Estimates for ideal, clean interfaces

LaNi2(110) with an Au(111) overlayer; ML-estimated r2SCAN+rVV10; work of separation 3 J/m²